Calculated results with some random noise added

approximate HSE06 predicts that the Al vacancy next to Ge occupying one Al site in alpha-Al2O3 (R-3c) (remark: Ge_Al–v_Al can rearrange into a lower defect) has a thermodynamic 0/-1 level above the valence band of 1.85 eV.
approximate HSE06 gives Sn occupying one Hf site next to Al at a site normally held by Hf in monoclinic HfO2 (P21/c) (remark: the host may rearrange around Al_Hf–Sn_Hf(+1)) a location of ε(+1/0) above the valence band edge of 0.52 eV.
approximate HSE06 gives a complex of F at a C site and a vacancy on the Si site in 4H-SiC a transition level above valence band (-2/-3) of 3.02 eV.